A fitted model's guesses (not first-principles results).

When a film of sodium tetrafluoroaluminate (010) [Cmcm] on calcium chloride (010) [Pnnm] is calculated with ML-r2SCAN+rVV10 with HSE06 band edges, the VBO (NaAlF4 − CaCl2) is -1.80 eV.

We ran ML-r2SCAN+rVV10 with HSE06 band edges on a film of palladium diselenide (001) [Pbca] on barium stannate (100) [Pm-3m], fit 2 and found that its VBO (PdSe2 − BaSnO3) is 1.41 eV.

When a film of calcium telluride (100) [Fm-3m] on calcium stannate (010) [Pnma] is calculated with ML-r2SCAN+rVV10 with HSE06 band edges, the VBO (CaTe − CaSnO3) is 3.16 eV.

We ran ML-r2SCAN+rVV10 with HSE06 band edges on I4/mmm Ba3In2O6(001) on Fd-3m Si(111), fit 2 and found that its VBO (Ba3In2O6 − Si) is -1.58 eV.

We ran ML-r2SCAN+rVV10 with HSE06 band edges on a film of gallium selenide (0001) [P-6m2] on SrMg2As2(10-11) [P-3m1] and found that its VBO (GaSe − SrMg2As2) is -1.40 eV.

We ran ML-r2SCAN+rVV10 with HSE06 band edges on a film of germanium difluoride (011) [P2_12_12_1] on calcium bromide (010) [Pnnm] and found that its VBO (GeF2 − CaBr2) is -0.22 eV.

When a film of boron nitride (110) [F-43m] on lanthanum ferrite (100) [Pnma] is calculated with ML-r2SCAN+rVV10 with HSE06 band edges, the VBO (BN − LaFeO3) is 1.02 eV.

We ran ML-r2SCAN+rVV10 with HSE06 band edges on Fm-3m KCl(100) on Cmcm MgTi2O5(001), fit 2 and found that its VBO (KCl − MgTi2O5) is -0.65 eV.

When a film of carbon(100) [Fd-3m] on copper germanium selenide (010) [Cc] is calculated with ML-r2SCAN+rVV10 with HSE06 band edges, the VBO (C − Cu2GeSe3) is -0.75 eV.

We ran ML-r2SCAN+rVV10 with HSE06 band edges on Fm-3m K2PtCl6(110) on Pnma BaI2(100) and found that its VBO (K2PtCl6 − BaI2) is -1.55 eV.

When a film of tribarium silicate (001) [I4/mcm] on cadmium bromide (0001) [P6_3mc] [4H polytype], fit 2 is calculated with ML-r2SCAN+rVV10 with HSE06 band edges, the VBO (Ba3SiO5 − CdBr2) is 3.23 eV.

We ran ML-r2SCAN+rVV10 with HSE06 band edges on a film of indium(I) iodide (010) [Cmcm] on Si2CN4(100) [Aea2] and found that its VBO (InI − Si2CN4) is 2.14 eV.

When a film of sodium magnesium fluoride (001) [Pnma] on calcium hexafluoroplatinate (01-12) [R-3] is calculated with ML-r2SCAN+rVV10 with HSE06 band edges, the VBO (NaMgF3 − CaPtF6) is -1.66 eV.

We ran ML-r2SCAN+rVV10 with HSE06 band edges on a film of silver bromide (110) [Fm-3m] on KSmS2(10-14) [R-3m] (remark: 4f levels left out) and found that its VBO (AgBr − KSmS2) is 0.32 eV.

We ran ML-r2SCAN+rVV10 with HSE06 band edges on a film of CsS(010) [Immm] on cadmium telluride (110) [F-43m] and found that its VBO (CsS − CdTe) is -0.16 eV.

We ran ML-r2SCAN+rVV10 with HSE06 band edges on Pnma YF3(101) on F-43m InP(110) and found that its VBO (YF3 − InP) is -5.76 eV.

When P21/m TiS3(001) on Pm-3m BaSnO3(100) is calculated with ML-r2SCAN+rVV10 with HSE06 band edges, the VBO (TiS3 − BaSnO3) is 0.42 eV.

When a film of mercuric iodide (001) [P4_2/nmc] on tungsten disulfide (0001) [P6_3/mmc] is calculated with ML-r2SCAN+rVV10 with HSE06 band edges, the VBO (HgI2 − WS2) is -0.82 eV.

We ran ML-r2SCAN+rVV10 with HSE06 band edges on a film of zinc sulfide (10-10) [P6_3mc] [4H polytype] on scandium oxide (110) [Ia-3] and found that its VBO (ZnS − Sc2O3) is 1.52 eV.

We ran ML-r2SCAN+rVV10 with HSE06 band edges on a film of potassium telluride (111) [Fm-3m] on strontium zinc oxide (101) [Pnma] and found that its VBO (K2Te − SrZnO2) is 1.07 eV.

When a film of iron diselenide (010) [Pnnm] on cesium hexachloroplatinate (100) [Fm-3m] is calculated with ML-r2SCAN+rVV10 with HSE06 band edges, the VBO (FeSe2 − Cs2PtCl6) is 1.59 eV.

When a film of zinc monoantimonide (100) [Pbca] on Cu2HgSiTe4(001) [I-42m] is calculated with ML-r2SCAN+rVV10 with HSE06 band edges, the VBO (ZnSb − Cu2HgSiTe4) is 0.04 eV.

When a film of molybdenum disulfide (0001) [R3m] on SrMg2As2(0001) [P-3m1] is calculated with ML-r2SCAN+rVV10 with HSE06 band edges, the VBO (MoS2 − SrMg2As2) is -0.89 eV.

We ran ML-r2SCAN+rVV10 with HSE06 band edges on a film of InGaN2(100) [Pmc2_1] [wurtzite (11-20)] on aluminum arsenide (110) [F-43m] and found that its VBO (InGaN2 − AlAs) is -0.68 eV.